Estimates for ideal, clean interfaces

compound  theory  remark  result
WC (10-11) (P-6m2)/KLaS2 (10-11) (R-3m) interface  surrogate r2SCAN+rVV10  this method failed a lab check: work of separation  work of separation (WoS) 1.2 J/m²
Hf3Si2 (110) (P4/mbm)/WS2 (0001) (P63/mmc) interface  surrogate r2SCAN+rVV10  this method failed a lab check: work of separation  work of separation (WoS) 1.6 J/m²
InTe (110) (Fm-3m)/W (110) (Im-3m) interface  surrogate r2SCAN+rVV10  -  work of separation (WoS) 2.5 J/m²
Rb2P3 (001) (Fmmm)/AuBr (001) (P42/ncm) interface  surrogate r2SCAN+rVV10  -  work of separation (WoS) 0.5 J/m²
Ti (0001) on top of Ta3N5 (011)  surrogate r2SCAN+rVV10  this method failed its lab check  interfacial cleavage energy 3.7 J/m²
Pm-3m ThRh3(111) on Fm-3m Xe(111)  surrogate r2SCAN+rVV10  this method failed a lab check: work of separation  work of separation (WoS) 0.3 J/m²
Fm-3m SrS(100) on R-3 ZnSnF6(11-20)  surrogate r2SCAN+rVV10  -  work of separation (WoS) 0.8 J/m²
SrRuO3 (100) (Pnma)/SnO2 (100) (P42/mnm) interface  surrogate r2SCAN+rVV10  this method failed a lab check: work of separation  work of separation (WoS) 2.1 J/m²
Cu(111) on ScB2(10−11) (aluminium diboride structure)  surrogate r2SCAN+rVV10  this method has passed no lab check, and failed one on pairs that react  interfacial cleavage energy 3.1 J/m²
Ru (10-10) (P63/mmc)/TiB (001) (Pnma) interface  surrogate r2SCAN+rVV10  -  work of separation (WoS) 5.4 J/m²
FeAl3Si2 (110) (Pbcn)/Ni3P (101) (I-4) interface  surrogate r2SCAN+rVV10  -  work of separation (WoS) 3.5 J/m²
SrMg (110) (Pm-3m)/CdTe (110) (F-43m) interface  surrogate r2SCAN+rVV10  this method failed a lab check: work of separation  work of separation (WoS) 1.2 J/m²
Re(0001) on CaWO4(112) (scheelite structure)  surrogate r2SCAN+rVV10  this method failed a lab check: a work of adhesion's change between two substrates  interfacial cleavage energy 0.9 J/m²
InSe (0001) (P-6m2)/SrF2 (111) (Fm-3m) interface  surrogate r2SCAN+rVV10  -  work of separation (WoS) 0.3 J/m²
I4/mmm Pt2Si(112) on R-3m KTbS2(10-14)  surrogate r2SCAN+rVV10  this method failed a lab check: work of separation  work of separation (WoS) 1.1 J/m²
La (111) on top of VC (110)  surrogate r2SCAN+rVV10  this method has passed no lab check, and failed one on pairs that react  interfacial cleavage energy 3.8 J/m²
I-4 ZnGa2Te4(100) on P4/nmm LaOBr(001)  surrogate r2SCAN+rVV10  -  work of separation (WoS) 0.2 J/m²
Cu3Au(111) on Al-ended Ti2AlC(0001) (211 MAX structure)  surrogate r2SCAN+rVV10  this method has passed no lab check, and failed one on pairs that react  interfacial cleavage energy 3.1 J/m²
CsAu (110) (Pm-3m)/SiC (110) (F-43m) interface  surrogate r2SCAN+rVV10  -  work of separation (WoS) 1.2 J/m²
NbIr3 (110) (Pm-3m)/LaTe (100) (Fm-3m) interface  surrogate r2SCAN+rVV10  -  work of separation (WoS) 2.9 J/m²
CaB2O4 (001) (Pbcn)/ZnS (10-10) (P63mc) [4H polytype] interface  surrogate r2SCAN+rVV10  -  work of separation (WoS) 0.4 J/m²
Mo2B (211) (I4/mcm)/FeRh (100) (Pm-3m) interface  surrogate r2SCAN+rVV10  -  work of separation (WoS) 4.7 J/m²
Pm-3n V3Si(110) on Fd-3m TiW(110) [bcc (110)]  surrogate r2SCAN+rVV10  -  work of separation (WoS) 5.2 J/m²
Nb21S8 (100) (I4/m)/Rh (110) (Fm-3m) interface  surrogate r2SCAN+rVV10  -  work of separation (WoS) 4.4 J/m²
Pm-3m VRh3(100) on I41/amd ThCl4(001)  surrogate r2SCAN+rVV10  this method failed a lab check: work of separation  work of separation (WoS) 1.2 J/m²
Cmcm VB(001) on F-43m InP(110)  surrogate r2SCAN+rVV10  this method failed a lab check: work of separation  work of separation (WoS) 2.4 J/m²
Ba3V2O8 (0001) (R-3m)/Al4C3 (0001) (R-3m) interface  surrogate r2SCAN+rVV10  -  work of separation (WoS) 0.6 J/m²
V3B4 (112) (Immm)/Ru2Si (100) (Pnma) interface  surrogate r2SCAN+rVV10  -  work of separation (WoS) 5.4 J/m²
CrB (010) (Cmcm)/MgCu2 (111) (Fd-3m) interface  surrogate r2SCAN+rVV10  -  work of separation (WoS) 3.6 J/m²
Cu2GeTe3 (101) (Imm2)/BN (0001) (P63/mmc) interface  surrogate r2SCAN+rVV10  this method failed a lab check: work of separation  work of separation (WoS) 0.3 J/m²
ZrRu (110) (Pm-3m)/Sb2Te2Se (0001) (R-3m) interface  surrogate r2SCAN+rVV10  this method failed a lab check: work of separation  work of separation (WoS) 1.8 J/m²
CeO2 (110) (Fm-3m)/Ca2SnO4 (101) (Pbam) interface  surrogate r2SCAN+rVV10  -  work of separation (WoS) 1.5 J/m²